Compound & Functional & Remark & Result \\
\hline
film of A-type Nd$_{2}$O$_{3}$(0001) on hexagonal YCuO$_{2}$(11$\bar{2}$0) & ML-r²SCAN+rVV10 with HSE06 band edges & 4f levels left out & valence band offset ΔE$_{v}$ (positive if lower in YCuO$_{2}$) -1.14 eV \\
film of cubic CaS(100) on cubic TiNiSn(100) & ML-r²SCAN+rVV10 with HSE06 band edges & - & valence band offset ΔE$_{v}$ (positive if lower in TiNiSn) -2.28 eV \\
film of rhombohedral NaYS$_{2}$(10$\bar{1}$4) on orthorhombic Pb$_{2}$OClF(010) & ML-r²SCAN+rVV10 with HSE06 band edges & - & valence band offset ΔE$_{v}$ (positive if lower in Pb$_{2}$OClF) 1.11 eV \\
film of cubic LiBr(100) on tetragonal InGaAs$_{2}$(100) [zincblende (110)] & ML-r²SCAN+rVV10 with HSE06 band edges & - & valence band offset ΔE$_{v}$ (positive if lower in InGaAs$_{2}$) -2.55 eV \\
film of tetragonal CsAuCl$_{3}$(001) on tetragonal BaO$_{2}$(001) & ML-r²SCAN+rVV10 with HSE06 band edges & - & valence band offset ΔE$_{v}$ (positive if lower in BaO$_{2}$) 0.50 eV \\
film of orthorhombic CaBr$_{2}$(110) on rhombohedral RbLaO$_{2}$(0001), fit 4 & ML-r²SCAN+rVV10 with HSE06 band edges & - & valence band offset ΔE$_{v}$ (positive if lower in RbLaO$_{2}$) -4.69 eV \\
film of trigonal Te(10$\bar{1}$0) on SiO$_{2}$(001) [P4$_{1}$2$_{1}$2] & ML-r²SCAN+rVV10 with HSE06 band edges & - & valence band offset ΔE$_{v}$ (positive if lower in SiO$_{2}$) 4.12 eV \\
Fm-3m Na2S(111) on F-43m CdTe(100) & ML-r²SCAN+rVV10 with HSE06 band edges & - & valence band offset ΔE$_{v}$ (positive if lower in CdTe) -1.26 eV \\
film of cubic AlAs(110) on tetragonal SrO$_{2}$(001) & ML-r²SCAN+rVV10 with HSE06 band edges & - & valence band offset ΔE$_{v}$ (positive if lower in SrO$_{2}$) 1.13 eV \\
film of SnSe(100) [Pnma] on hexagonal CdS(10$\bar{1}$0) & ML-r²SCAN+rVV10 with HSE06 band edges & - & valence band offset ΔE$_{v}$ (positive if lower in CdS) 1.33 eV \\
film of c-BN(110) on tetragonal AgAlSe$_{2}$(101), fit 2 & ML-r²SCAN+rVV10 with HSE06 band edges & - & valence band offset ΔE$_{v}$ (positive if lower in AgAlSe$_{2}$) -1.99 eV \\
film of monoclinic SrBi$_{2}$O$_{4}$(100) on hexagonal MoSe$_{2}$(0001) & ML-r²SCAN+rVV10 with HSE06 band edges & - & valence band offset ΔE$_{v}$ (positive if lower in MoSe$_{2}$) -0.24 eV \\
film of cubic CoAl$_{2}$O$_{4}$(100) on monoclinic SrNb$_{2}$O$_{6}$(010) & ML-r²SCAN+rVV10 with HSE06 band edges & - & valence band offset ΔE$_{v}$ (positive if lower in SrNb$_{2}$O$_{6}$) 1.28 eV \\
film of L-Mg$_{2}$NF(001) on orthorhombic BaSi$_{2}$O$_{5}$(100) & ML-r²SCAN+rVV10 with HSE06 band edges & - & valence band offset ΔE$_{v}$ (positive if lower in BaSi$_{2}$O$_{5}$) 3.07 eV \\
film of cubic ZnSe(110) on monoclinic HfSe$_{3}$(10$\bar{1}$) & ML-r²SCAN+rVV10 with HSE06 band edges & - & valence band offset ΔE$_{v}$ (positive if lower in HfSe$_{3}$) -0.80 eV \\
film of triclinic HfZrO$_{4}$(101) [baddeleyite (-101)] on tetragonal AlGaAs$_{2}$(112) [zincblende (110)] & ML-r²SCAN+rVV10 with HSE06 band edges & - & valence band offset ΔE$_{v}$ (positive if lower in AlGaAs$_{2}$) -3.23 eV \\
film of tetragonal Sr$_{4}$As$_{2}$O(001) on orthorhombic perovskite NaMgF$_{3}$(101) & ML-r²SCAN+rVV10 with HSE06 band edges & - & valence band offset ΔE$_{v}$ (positive if lower in NaMgF$_{3}$) 6.24 eV \\
film of trigonal CaZn$_{2}$As$_{2}$(0001) on tetragonal CuGaSe$_{2}$(101) & ML-r²SCAN+rVV10 with HSE06 band edges & - & valence band offset ΔE$_{v}$ (positive if lower in CuGaSe$_{2}$) 0.75 eV \\
film of rhombohedral SrCN$_{2}$(01$\bar{1}$2) on double perovskite Ca$_{3}$WO$_{6}$(010) & ML-r²SCAN+rVV10 with HSE06 band edges & - & valence band offset ΔE$_{v}$ (positive if lower in Ca$_{3}$WO$_{6}$) 1.25 eV \\
film of cubic LiBr(100) on wolframite InNbO$_{4}$(110) & ML-r²SCAN+rVV10 with HSE06 band edges & - & valence band offset ΔE$_{v}$ (positive if lower in InNbO$_{4}$) 1.34 eV \\
film of cubic InAs(110) on tetragonal Ga$_{2}$AsP(001) [zincblende (100)] & ML-r²SCAN+rVV10 with HSE06 band edges & - & valence band offset ΔE$_{v}$ (positive if lower in Ga$_{2}$AsP) 0.02 eV \\
film of orthorhombic AlInN$_{2}$(100) [wurtzite (11-20)] on tetragonal Sr$_{2}$TiO$_{4}$(001) & ML-r²SCAN+rVV10 with HSE06 band edges & - & valence band offset ΔE$_{v}$ (positive if lower in Sr$_{2}$TiO$_{4}$) 2.13 eV \\
Fm-3m SnF3(100) on F-43m CdS(110) & ML-r²SCAN+rVV10 with HSE06 band edges & - & valence band offset ΔE$_{v}$ (positive if lower in CdS) -1.18 eV \\
film of cubic KCl(100) on tetragonal CsAgO(110) & ML-r²SCAN+rVV10 with HSE06 band edges & - & valence band offset ΔE$_{v}$ (positive if lower in CsAgO) -2.39 eV \\
film of tetragonal CuInS$_{2}$(110) on tetragonal InGaP$_{2}$(112) [zincblende (110)] & ML-r²SCAN+rVV10 with HSE06 band edges & - & valence band offset ΔE$_{v}$ (positive if lower in InGaP$_{2}$) -0.13 eV \\
film of 4H-CdBr$_{2}$(0001) [4H polytype] on orthorhombic GeSe(001) & ML-r²SCAN+rVV10 with HSE06 band edges & - & valence band offset ΔE$_{v}$ (positive if lower in GeSe) -3.00 eV \\
Pnma Sb2Se3(100) on P-3m1 ZrS2(0001) & ML-r²SCAN+rVV10 with HSE06 band edges & - & valence band offset ΔE$_{v}$ (positive if lower in ZrS$_{2}$) 1.05 eV \\
film of cubic AlP(110) on double perovskite Ca$_{3}$WO$_{6}$(010) & ML-r²SCAN+rVV10 with HSE06 band edges & - & valence band offset ΔE$_{v}$ (positive if lower in Ca$_{3}$WO$_{6}$) 2.80 eV \\
Cmc21 Sr2Nb2O7(010) on C2/m As2Te3(001) & ML-r²SCAN+rVV10 with HSE06 band edges & - & valence band offset ΔE$_{v}$ (positive if lower in As$_{2}$Te$_{3}$) -2.75 eV \\
film of δ-ZnCl$_{2}$(110) on cubic Si(111), fit 3 & ML-r²SCAN+rVV10 with HSE06 band edges & - & valence band offset ΔE$_{v}$ (positive if lower in Si) -3.35 eV \\
film of trigonal Rb$_{2}$PtC$_{2}$(11$\bar{2}$0) on tetragonal SnO$_{2}$(100), fit 2 & ML-r²SCAN+rVV10 with HSE06 band edges & - & valence band offset ΔE$_{v}$ (positive if lower in SnO$_{2}$) 3.25 eV \\
film of cubic AlAs(110) on rhombohedral MgCN$_{2}$(01$\bar{1}$2) & ML-r²SCAN+rVV10 with HSE06 band edges & - & valence band offset ΔE$_{v}$ (positive if lower in MgCN$_{2}$) 2.17 eV \\